Estimates for ideal, clean interfaces

compound & functional & remark & work of separation [J/m²] \\
\hline
Ir (100)/AgCuS (100) stack & estimated r²SCAN+rVV10 & this method failed a lab check: work of separation & 2.78 \\
GaSb (100)/RuAs$_2$ (101) stack & estimated r²SCAN+rVV10 & - & 1.82 \\
In$_6$S$_7$ (101)/Na$_2$O (110) stack & estimated r²SCAN+rVV10 & - & 0.73 \\
Pnnm Zr2Se(100) on Fm-3m Au(100) & estimated r²SCAN+rVV10 & - & 2.24 \\
β-W (111)/PtSi (100) stack & estimated r²SCAN+rVV10 & - & 5.37 \\
YPtSb (110)/ZnF$_2$ (110) stack & estimated r²SCAN+rVV10 & - & 1.32 \\
C2/c CaAl4O7(100) on Pnnm FeAs2(010) & estimated r²SCAN+rVV10 & - & 0.73 \\
CoS$_2$ (100)/TiIr$_3$ (100) stack & estimated r²SCAN+rVV10 & - & 3.41 \\
LaRh$_2$ (111)/BeO (0001)A stack & estimated r²SCAN+rVV10 & this method failed a lab check: work of separation & 2.09 \\
P63/mmc Re(10-11) on I41md NbAs(101) & estimated r²SCAN+rVV10 & - & 4.29 \\
Co$_2$AlSi$_2$ (01$\bar{1}$1)/NbC (100) stack & estimated r²SCAN+rVV10 & - & 2.01 \\
P21/m Ta2Se3(10-1) on I4/mmm SrO2(001) & estimated r²SCAN+rVV10 & this method failed a lab check: work of separation & 0.35 \\